Machine-learning estimates, not calculations

m-ZrO2, Fe_Zr-Sn_Zr pair
functional: surrogate HSE06
remark: shallow levels aren't counted
energy of the 0/-1 transition above the valence band top: 1.28 eV

hexagonal GaN, Mn on Ga's site next to interstitial Na
functional: ML-predicted HSE06
remark: shallow levels aren't counted
position of the +2/+1 level above the VBM: 0.43 eV

monoclinic Ga2O3, nearest-neighbor pair of tellurium at an oxygen site and chlorine substituting for oxygen
functional: ML-HSE06
remark: shallow levels aren't counted
ε(+3/+1) above the valence band maximum: 1.37 eV

monoclinic HfO2, nearest-neighbor pair of interstitial Co and a vacant O site
functional: estimated HSE06
remark: shallow levels aren't counted
transition level above valence band (+1/0): 4.28 eV

Hf0.5Zr0.5O2 in hafnia's polar orthorhombic form, with Hf and Zr in alternate (001) planes, Zn-on-Hf substitution and a vacant Zr site side by side
functional: surrogate HSE06
remark: shallow levels aren't counted
ε(-3/-4) referenced to the valence band edge: 2.13 eV

4H-SiC, 1NN complex of a single F interstitial with one Mn atom in an interstitial position
functional: estimated HSE06
remark: shallow levels aren't counted
transition level above valence band (+2/+1): 0.58 eV

wurtzite ZnO (P63mc), nearest-neighbor pair of Sn at a Zn site and a C atom occupying an O site
functional: ML-HSE06
remark: shallow levels aren't counted
+1/0 level relative to the VBM: 2.33 eV

beta-Si3N4 (P63/m), complex of oxygen at a nitrogen site and substitutional zirconium on the silicon sublattice
functional: ML-predicted HSE06
remark: shallow levels aren't counted
E(+1/-1) − E_VBM: 3.73 eV

θ-Al2O3 (C2/m), vacant Al site beside Cd on the Al site
functional: estimated HSE06
remark: shallow levels aren't counted
ε(0/-1) referenced to the valence band edge: 1.36 eV

wurtzite AlN, nearest-neighbour configuration of one O atom in place of a host N atom and Si on the N sublattice
functional: estimated HSE06
remark: shallow levels aren't counted
+3/+2 ionization level above the VBM: 0.6 eV

germanium, extra N atom between lattice sites as a nearest neighbour of Sb at a site normally held by Ge
functional: ML-estimated HSE06
remark: shallow levels aren't counted
transition level above valence band (+1/0): 0.19 eV

bixbyite In2O3, complex of substitutional calcium on the indium sublattice and a vacancy on the indium site
functional: ML-predicted HSE06
remark: shallow levels aren't counted
0/-1 thermodynamic level (from VBM): 1.48 eV